Surrogate-model predictions

Compound; Functional; Remark; Work of separation W_sep [J/m²]
C2/m Sr2Ru3O10(10-1) on P21/c LaTaO4(001); ML-r²SCAN+rVV10; this method failed a lab check: work of separation; 1.36
film of cubic ZrB12(110) on β′-TaRu(101); ML-r²SCAN+rVV10; -; 4.76
film of tetragonal MnGa(001) on bcc Na(100); ML-r²SCAN+rVV10; -; 1.29
film of tetragonal K2MgH4(001) on trigonal La2O2S(01-11); ML-r²SCAN+rVV10; -; 0.45
film of trigonal Co2AlSi2(11-20) on cubic BAs(110); ML-r²SCAN+rVV10; this method failed a lab check: work of separation; 2.14
La(111) deposited on Li3PO4(110) (lithiophosphate type); ML-r²SCAN+rVV10; this method failed a lab check: a work of adhesion's change between two substrates; 0.71
Cu(001) deposited on K-terminated KMgF3(001) (cubic perovskite type); ML-r²SCAN+rVV10; this method failed a lab check: a work of adhesion's change between two substrates; 0.3
P6/mmm TaB2(0001) on Fd-3m HfMo2(100); ML-r²SCAN+rVV10; -; 5.44
film of tetragonal SrGa4(101) on rhombohedral GeSb2Te4(0001); ML-r²SCAN+rVV10; this method failed a lab check: work of separation; 0.83
film of CsCl-type LiTl(110) on cubic LaCd(100); ML-r²SCAN+rVV10; -; 1.48
film of rhombohedral Y2C(0001) on cubic LaSe(100); ML-r²SCAN+rVV10; -; 1.21
film of tetragonal NbP(101) on hexagonal InGaO3(10-10); ML-r²SCAN+rVV10; this method failed a lab check: work of separation; 1.76
film of tetragonal CuInSe2(110) on tetragonal BiOI(001); ML-r²SCAN+rVV10; -; 0.23
film of ZrSi2-type HfGe2(010) on cubic CaSe(100); ML-r²SCAN+rVV10; this method failed a lab check: work of separation; 0.56
P21/m Nb2Se3(10-1) on P21/m HfS3(001); ML-r²SCAN+rVV10; this method failed a lab check: work of separation; 0.31
film of hexagonal Ru7B3(0001) on trigonal Sb2Te(0001); ML-r²SCAN+rVV10; -; 2.84
film of cubic LaSe(100) on monoclinic Ga2O3(100); ML-r²SCAN+rVV10; this method failed a lab check: work of separation; 0.88
Im-3m Li(111) on Fd-3m Si(111); ML-r²SCAN+rVV10; this method failed a lab check: work of separation; 2.43
film of tetragonal W2B(001) on orthorhombic SrRuO3(010); ML-r²SCAN+rVV10; -; 6.03
film of ε-Cu15Si4(100) on orthorhombic CaSO4(010); ML-r²SCAN+rVV10; this method failed a lab check: work of separation; 0.44
film of delafossite PtCoO2(0001) on fcc Ag(100); ML-r²SCAN+rVV10; -; 3.69
film of hexagonal NbAu2(10-11) on rhombohedral RbTbSe2(10-14); ML-r²SCAN+rVV10; this method failed a lab check: work of separation; 1.16
film of orthorhombic Ag3Sn(001) on orthorhombic Ca2Ge(100); ML-r²SCAN+rVV10; this method failed a lab check: work of separation; 1.28
P-42m AgIn5Se8(001) on Fm-3m LiBr(100); ML-r²SCAN+rVV10; -; 0.22